To the reader: each result here is what a machine-learned model estimates the named functional would give, not a calculation or measurement. Some random noise has been added.

The ML-predicted r2SCAN result for the interfacial segregation energy of substitutional Ga on the Si site at the interface of SiGe(001) with an overlayer of Sc5Si3 (remark: an idealized interface) is about -1.0 eV.
With ML-predicted r2SCAN, the interface segregation energy for an interstitial Ni atom placed at the amorphous In0.8Nb0.2O1.7-on-Si(001) interface (remark: an idealized interface; a learned potential made the glass) is about -1.04 eV.
ML-predicted r2SCAN | a substitutional Sb atom at the plane of contact between Mo3Si (A15) and Si(110) (remark: an idealized interface) | segregation energy per dopant atom | -1.06 eV
For the bulk-to-interface transfer energy (dopant energy at the best interface site minus that in the semiconductor) for In on the Ge sublattice at the Ge(110) face beneath a layer of Ni3Si (remark: an idealized interface), the ML-predicted r2SCAN value is about -1.39 eV.
According to ML-predicted r2SCAN, the segregation energy (negative when the best interface site is more stable than a site inside the semiconductor) for a single Sb atom replacing Si sitting between the NbCrN (relaxed from COD 1528599) film and the Si(001) surface (remark: an idealized interface) equals -0.84 eV.
Turning to a single Mn interstitial at the interface of NiSi2 on Ge(110) (remark: an idealized interface), the ML-predicted r2SCAN dopant segregation energy (positive if the dopant prefers the semiconductor interior to every interface site) amounts to about -3.4 eV.
